Machine-learning estimates, not calculations

## C in #227, Li-Mg pair (Li_C–Mg_C)
estimated DFT-HSE06 results
remark: shallow levels aren't counted
charge-state transition level (2-/3-) referenced to the VBM: 5.04 eV

## wurtzite OZn, S-Fe pair (S_O–Fe_i)
estimated DFT-HSE06 results
remark: shallow levels aren't counted
charge-state transition level (2+/+) referenced to the VBM: 1.36 eV

## diamond-cubic Ge, S-Te pair (S_Ge–Te_Ge)
estimated DFT-HSE06 results
remark: shallow levels aren't counted
charge-state transition level (2+/0) referenced to the VBM: 0.65 eV

## β-Ga2O3 in C2/m, vacancy of Ga next to interstitial Na
ML-estimated DFT-HSE06 results
remark: shallow levels aren't counted
charge-state transition level (+/0) referenced to the VBM: 1.12 eV

## HfSiO4 in I41/amd, Al on Hf's site next to Te on O's site
ML-predicted DFT-HSE06 results
remark: shallow levels aren't counted
charge-state transition level (2+/+) referenced to the VBM: 1.34 eV

## HfZrO4 in Pc, In on Hf's site next to Se on O's site, an ordered alloy
estimated DFT-HSE06 results
remark: shallow levels aren't counted
charge-state transition level (5+/3+) referenced to the VBM: 0.92 eV

## β-N4Si3 in #176, C-Li pair (C_N–Li_Si)
surrogate DFT-HSE06 results
remark: shallow levels aren't counted
charge-state transition level (2+/+) referenced to the VBM: 0.74 eV

## 4H-CSi, Cl-F pair (Cl_C–F_C)
ML-estimated DFT-HSE06 results
remark: shallow levels aren't counted
charge-state transition level (+/0) referenced to the VBM: 2.46 eV

## α-quartz GeO2 in P3121, Si on Ge's site next to Zn on Ge's site
surrogate DFT-HSE06 results
remark: shallow levels aren't counted
charge-state transition level (-/2-) referenced to the VBM: 2.57 eV

## α-quartz SiO2 in P3221, C on Si's site next to Zn on Si's site
ML-estimated DFT-HSE06 results
remark: shallow levels aren't counted
charge-state transition level (+/0) referenced to the VBM: 0.81 eV

## rutile SnO2 in P42/mnm, Ca on Sn's site next to interstitial Co
surrogate DFT-HSE06 results
remark: shallow levels aren't counted
charge-state transition level (+/0) referenced to the VBM: 1.47 eV

## zinc-blende GaAs in F-43m, Cu on Ga's site next to interstitial C
ML-DFT-HSE06 results
remark: shallow levels aren't counted
charge-state transition level (-/2-) referenced to the VBM: 0.96 eV